Approximate values from a learned model for materials that may not exist (not simulated directly)

1. rhombohedral Rh4Ru5 in R-3m, (01-18) slab: ML-DFT-r2SCAN scalar surface stress ½ Tr f (positive if tensile) 3.08 N/m
2. monoclinic Li12KCs3Sb8Te5O15 in Cm: ML-r2SCAN shifted to the HSE06 gap birefringence Δn at long wavelengths 0.201